Estimates, from a fitted model

Columns: ML-estimated Youngs modulus [GPa]; ML-estimated bulk modulus [GPa]; ML-estimated indentation hardness [HV]
Ti7Ta3C7N3 486 277 2800
titanium vanadium carbide Ti₀.₂₅V₀.₇₅C 471 273 3500
Cu-Pb compound CuPb₂ 46.7 55 150
aluminum sulfide Al₄S₃ 83 55 350
titanium indium nitride TiIn₀.₇₁N₀.₂₉ [Fm3̄m] 170 137 450
HfSeO4 90 72 507
BaCo1.4Fe0.6Si2 121 70 669
La-Ga-Co compound La₂GaCo₉ 109 111 480
strontium cobalt nickel arsenide SrCo₁.₉₃Ni₀.₀₇As₂ 94 65 490
vanadium selenide V₂Se₃ [P1̄] 104 77 420
Sb0.25Cr0.75Cl3 28.1 17.4 180
strontium gallium silver telluride SrGaAgTe₃ 41.3 32.4 150
Ce₂NZr₄ 100 85 380
HfNbSCeVB₅ 336 189 1800
BaCrPRuO₇ 107 75 789
Fe-Ni compound Fe₀.₉Ni₀.₁ 182 146 270
La2Sm2Zr2Te3S7 81 64 270
Ti₂AlC₀.₅₄N₀.₄₆ 288 154 490
Ba0.92Ni4Sb7.91Ge4.09 113 88 638
erbium silver copper oxide ErAg₀.₁Cu₁.₉O₅ [Pbam] 159 141 800
scandium pyrogermanate [C2/m] 179 156 900
Zr7Fe6 125 126 688
GeC₄N₆ 24.7 20.4 410
AlH10Te2N 13.9 9.3 120